# Output of a DFT surrogate

When Sc5S3I5O2 [P-1] is calculated with ML-r2SCAN+rVV10, the formation energy is -2.20 eV atom⁻¹.
We ran ML-r2SCAN on Mg6GaIr4Pt4 [Fm-3m] and found that its estimated band gap Eg is 0.00 eV.
When melt-quenched amorphous 58SiO2-42BaO (mol%) is calculated with ML-r2SCAN (remark: a learned potential made the glass), the static dielectric constant ε0 is 9.5.
When the CaO9Ra3Sb2 (0001) surface [P6_3/m] is calculated with ML-r2SCAN, the E_surf is 0.99 J m⁻².